Estimates only: a machine-learned model predicted what each named method would give, and no value below is a calculation or measurement. Some random noise has been added.

[ML-DFT-HSE06] The E<sub>b</sub> (> 0 is attractive) for neutral pair from neutral constituents for the (Ge<sub>Zn</sub> + Ta<sub>Zn</sub>) complex in ZnO (zinc(II) oxide) is 0.54 eV.
If ML-DFT-HSE06 is used for Co on Ge's site next to interstitial Cu in zinc-blende SiGe (F-43m, an ordered alloy), the resulting E_bind (neutral pair from neutral constituents, positive if bound) is 1.68 eV.
Evaluating the relaxed separation energy per unit area for TaN(001) (rock salt type) coated with Cr(110), with 13.9 atoms/nm² of sulfur at the boundary (remark: not checked against measurements) with ML-DFT-r2SCAN gives about 0.5 J/m^2.
Within the ML-DFT-r2SCAN approximation, the interfacial segregation energy for aluminum occupying one Si site at the Pd5B2/Si(001) interface (remark: an idealized interface) takes the value about -1.1 eV.
As for a vacancy of O next to Cl on O's site in rhombohedral LaAlO3 (R-3c), the binding energy Eb (neutral pair from neutral constituents, positive if bound) with ML-DFT-HSE06 comes out at 0.0 eV.
Estimated binding energy of the complex (neutral pair from neutral constituents, positive if bound) for Fe_i–Be_W in 2H-tungsten(IV) selenide (ML-DFT-HSE06): 3.0 eV.
Result for the interface between TiN(001) and La-terminated X1 oxyorthosilicate-structured La2SiO5(010) containing 5.7e14 nitrogen atoms per square centimetre (remark: not checked against measurements), ML-DFT-r2SCAN level, relaxed adhesion energy (work per area to split the interface, minimized over which surface keeps the impurity): 1.13 J/m^2.
The ML-DFT-r2SCAN result for the relaxed separation work (lower of the values for leaving the impurity on the film or on the substrate) of FeB-structured TiSi(001) coated with K(110), with 7.1 atoms of chlorine per square nanometre at the boundary (remark: not checked against measurements) is 0.5 J/m^2.
If you need the relaxed separation work (lower of the values for leaving the impurity on the film or on the substrate) for the Cu(001)/SiO2(101) (α-cristobalite type) boundary decorated with nitrogen at 8.6 atoms per nm² (remark: this method failed a lab check: a work of adhesion's change between two substrates), ML-r²SCAN+rVV10 gives about 0.5 J/m^2.
